These calculated values have been blurred a little, so none is exact.

For the charge-state transition level (2+/+) referenced to the VBM for the Cu_i–S_O complex in monoclinic HfO2 (remark: a level of S_O–Cu_i may be missing), the approximate hybrid DFT (HSE06) value is about 1.8 eV.
For Ge on Si's site next to Si on N's site in β-Si3N4 (P63/m) (remark: Ge_Si–Si_N(+1) can rearrange into a lower defect; the host may rearrange around Ge_Si–Si_N(+1); Ge_Si–Si_N can rearrange into a lower defect), approximate hybrid DFT (HSE06) gives the association energy ((Ge_Si-Si_N)^{•} from Ge_Si^{×} + Si_N^{•}, positive means attraction) as about 0.80 eV.
For the barrier to long-range migration in three dimensions of Ti migration by the vacancy mechanism in Cu (Fm-3m, fcc, on Cu's site, paired with a vacancy of Cu), approximate DFT (r2SCAN) yields 0.4 eV.
What does approximate r2SCAN+rVV10 with HSE06 band edges give for the VBO (PbFI relative to PtSSe) of monolayer PtSSe stacked on monolayer PbFI (remark: this method failed a lab check: barrier for holes)? -1.28 eV.
The approximate r2SCAN+rVV10 with HSE06 band edges functional places the VBO (Te relative to VFeSb) for P3121 Te(10-10) on F-43m VFeSb(100) at 1.0 eV.
This section concerns the V_Zr–P_Si complex in zircon (ZrSiO4) (remark: the host may rearrange around P_Si–v_Zr(+1); P_Si–v_Zr can rearrange into a lower defect; the host may rearrange around v_Zr(0)), whose association energy ((P_Si-V_Zr)^{•} from P_Si^{•} + V_Zr^{×}, positive means attraction) in approximate DFT (r2SCAN) is about 1.0 eV.
The table lists the approximate DFT (r2SCAN) highest transition state energy for dopant hopping for P migration by the vacancy mechanism in SiC (F-43m, 3C, on Si's site, paired with a vacancy of Si, charge +1) (remark: In r2SCAN the search met a form with two or more host atoms on other elements' sites, 3.4 eV under the path's top; The program warned of excitonic_instability at the lowest form or on the highest hop, so an electronic state may not be the lowest; At the highest saddle the closed shell isn't the lowest electronic state; If the spin changes on the way, to 2 unpaired electrons, the barrier in r2SCAN could be as low as 5.68 eV; If the spin changes on the way, to 2 unpaired electrons, the barrier in HSE06 could be as low as 6.40 eV) as about 5.99 eV.
With exchange and correlation described by approximate DFT (r2SCAN), the grain boundary segregation free energy for Ti alloyed with Cu (T = 450 K) is about -0.32 eV.
With the approximate hybrid DFT (HSE06) functional, the association energy (Fermi level at the conduction band minimum, positive means attraction) for the Cl_O–C_O complex in monoclinic ZrO2 (remark: a level of C_O–Cl_O may be missing) works out to 0.6 eV.
At the approximate DFT (r2SCAN) level, the 3D migration energy Em (upper bound) for Sn migration by the interstitial mechanism in GaN (P63mc, wurtzite, charge +2) is 2.4 eV.
System: the O_i–Ti_Zr complex in monoclinic ZrO2 (P2_1/c, monoclinic); functional: approximate PBE0; association energy ((Ti_Zr-O_i)^{•} from Ti_Zr^{×} + O_i^{•}, positive means attraction): 0.30 eV.
For the energy of an interstitial at the interface relative to the main interface site of Cu as an interstitial at the interface of Al0.25Ga0.75N on GaN(0001) (2.85×10¹⁴ per cm²), approximate DFT (r2SCAN) yields 0.0 eV.
The association energy (neutral defects, positive means attraction) for the Ti_Hf–F_O complex in ordered Hf0.5Zr0.5O2 (Pc, monoclinic, ordered alloy), according to approximate hybrid DFT (HSE06), is 1.51 eV.
With the approximate DFT (r2SCAN) functional, the charge-state transition level (2−/3−) referenced to the VBM for the Ti_Zr–C_O complex in monoclinic ZrO2 (remark: some electrons of C_O–Ti_Zr(-3) may be the host's own) works out to 3.81 eV.
If approximate r2SCAN+rVV10 with HSE06 band edges is used for monolayer HfS2 stacked on monolayer MoO3 (remark: unreliable, as it has next to no gap), the resulting CBO (HfS2 relative to MoO3) is 1.31 eV.
Approximate DFT (r2SCAN) puts the interfacial segregation energy relative to bulk In0.25Ga0.75N for O incorporated on the N sublattice at the In0.25Ga0.75N-on-GaN(0001) interface (at a coverage of 2.85 × 10¹⁴ atoms cm⁻²) at about 0.04 eV.
Going by approximate DFT (r2SCAN), the segregation energy relative to bulk silicon for B incorporated on Ge or Si sites at the boundary between the Ge layer and the underlying Si(110) (at a coverage of 1.59 × 10¹⁴ atoms cm⁻²) should be about -0.41 eV.
Within the approximate hybrid DFT (HSE06) approximation, the association energy (neutral defects, positive means attraction) for the O_C–Ga_Si complex in 4H-SiC takes the value about 3.31 eV.
